{"compound": "ScRe2/O-terminated diamond(111) Schottky junction", "method": "ML-r2SCAN", "interfacial energy γ [J m-2]": -4.47}